{"compound": "Be₂SeBr₂", "space_group": "Ibam", "method": "ML-r²SCAN+rVV10", "electron density of states mass [m_e]": 0.87}
{"compound": "KRbZnCl₄", "space_group": "P2₁/m", "method": "ML-r²SCAN+rVV10", "electron density of states mass [m_e]": 0.45}